{"formula": "Co₂Mn₃O₉", "sg": "C2/c", "xc": "ML-r2SCAN+U", "predicted band gap [eV]": 1.3}
{"formula": "ordered Ba₀.₄Ca₀.₆CN₂", "sg": "Pbcn", "case": "Li atom occupying a Ca lattice site", "xc": "ML-HSE06", "remark": "further charges may be stable", "transition level above valence band (0/-1) [eV]": 0.6}
{"formula": "NaCs₂PtO₄", "sg": "I4̄m2", "xc": "ML-r²SCAN", "predicted band gap [eV]": 0.8}
{"formula": "IrPS", "sg": "Pca2₁", "case": "(012) facet, from the bulk band edges", "xc": "ML-HSE06", "ionization potential [eV]": 6.3}
{"formula": "NbPd₃/gallium nitride (101̄0) Schottky contact", "xc": "ML-r2SCAN with HSE06 band edges", "remark": "this method failed a lab check", "electron barrier [eV]": 0.8}
{"formula": "MgSb₂O₄", "sg": "Pbcm", "case": "(100) facet, from the bulk band edges", "xc": "ML-r²SCAN", "ionization potential [eV]": 5.5}
{"formula": "La₆Ta₁₀Cu₉Ge₁₂Pt₉", "sg": "P4̄m2", "xc": "ML-r²SCAN", "predicted band gap [eV]": 0.0}
{"formula": "Na₅Ga₂Fe₃F₂₀", "sg": "Pm", "xc": "ML-r2SCAN+U", "hole mass [m_e]": 13}
{"formula": "aluminum(110)/monolayer germanium monosulfide junction", "xc": "ML-r2SCAN+rVV10", "unrelaxed work of separation [J/m²]": 1.1}
{"formula": "NbCuSc₂", "sg": "Fm3̄m", "case": "(211) facet", "xc": "ML-r²SCAN", "work function [eV]": 3.3}
{"formula": "ordered RhIn₀.₅Al₀.₅", "sg": "P4/mmm", "case": "(102) facet", "xc": "ML-r²SCAN", "work function [eV]": 4.8}
{"formula": "Ag₃PSe₄", "sg": "Pmn2₁", "case": "N atom occupying a Se lattice site", "xc": "ML-r2SCAN with HSE06 band edges", "remark": "further charges may be stable", "transition level above valence band (0/-1) [eV]": 0.1}